According to ML-r2SCAN+rVV10 with HSE06 band edges, a niobium diselenide contact to 1L hafnium disulfide (remark: this method failed a lab check) has an electron barrier of 0.8 eV.

At the ML-r2SCAN, quasi-harmonic to first order level, Rh4Zn3Si (P3) shows a mean linear thermal expansion at 300 K by r2SCAN of 11 10⁻⁶/K.

At the ML-r2SCAN level, the barium copper iridium oxide BaCuIrO6 (#149) shows a formation energy of -1.2 eV per atom.

According to ML-HSE06, the Ca2SiO4 (011) surface (#74) (from the bulk band edges) has an ionization potential of 4.6 eV.

According to ML-r2SCAN, MgIn2SiN4 (#121) has an electronic permittivity by r2SCAN of 5.4.

At the ML-r2SCAN level, the RhIn/boron phosphide (110) interface shows an interface energy of 1.5 J/m².

According to ML-HSE06, a (01-12) slab of sodium zirconium fluoride Na3ZrF13 (#167) (from the bulk band edges) has an ionization potential of 10.7 eV.

At the ML-r2SCAN with HSE06 band edges level, HfAl3 on AlGaN2(10-10) (remark: this method failed a lab check) shows an electron barrier of 1.4 eV.

At the ML-r2SCAN level, Rh2Si on GaN(000-1) shows an interface energy of 1.8 J/m².

According to ML-r2SCAN, the strontium zirconium niobium oxide Sr3Zr2Nb2O12 (#166) has a hole mass of 2.4 m_e.

According to ML-r2SCAN, Ag alloyed with K (T = 600 K) has a free energy of segregation to grain boundaries of -0.8 eV.

According to ML-r2SCAN, Ca15PoS14 (P-3m1) has a formation energy of -2.4 eV per atom.